Surrogate-model predictions

Pa-3 PdAs2(111) on P63/mmc Ti2AlC(0001) by ML-r²SCAN+rVV10 → ideal work of separation 4.15 J m⁻²
Ta2Ni (110) [I4/mcm] on a chromium sulfide bromide (001) [Pmmn] substrate by ML-r²SCAN+rVV10 (remark: this method failed a lab check: work of separation) → ideal work of separation 0.82 J m⁻²
Sb2TeSe2 (0001) [R3m] on an antimony triiodide (01-12) [R-3] substrate by ML-r²SCAN+rVV10 → ideal work of separation 0.2 J m⁻²
aluminum (001) on antimony trioxide (100) by ML-r²SCAN+rVV10 (remark: this method failed a lab check: a work of adhesion's change between two substrates) → ideal work of separation 0.27 J m⁻²
vanadium (110) on cadmium fluoride (111) by ML-r²SCAN+rVV10 (remark: this method failed a lab check: a work of adhesion's change between two substrates) → ideal work of separation 2.34 J m⁻²
molybdenum disilicide (110) [I4/mmm] on a hafnium diboride (10-11) [P6/mmm] substrate by ML-r²SCAN+rVV10 → ideal work of separation 3.79 J m⁻²
P4/mmm TiAlN2(110) [rock salt (100)] on P4/nmm TaMoN(001) by ML-r²SCAN+rVV10 → ideal work of separation 1.27 J m⁻²
P-6m2 NbN(10-11) on I41/amd TiO2(101) by ML-r²SCAN+rVV10 (remark: this method failed a lab check: work of separation) → ideal work of separation 2.45 J m⁻²